Machine-learning estimates, not calculations

surrogate HSE06 predicts that the As_Si-N_i pair in alpha-quartz SiO2 [P3221] has a binding energy of the complex formed via As_Si(-1) + N_i(-1) → As_Si–N_i(-2) of -0.42 eV.
estimated HSE06 predicts that Au on C's site next to Si on C's site in 4H-SiC [P63mc] (remark: shallow levels aren't counted) has a charge transition level (-1/-2) below the conduction band minimum of 0.44 eV.
estimated HSE06 gives interstitial Co diffusion in HfO2 [P21/c] (monoclinic, charge +1) a migration barrier of 3.11 eV.
ML-estimated HSE06 predicts that Lu on Ga's site next to interstitial vanadium (V, which isn't a vacancy) in zinc-blende GaP [F-43m] has a binding energy (positive if they attract) (Fermi level at the valence band's top) of 0.26 eV.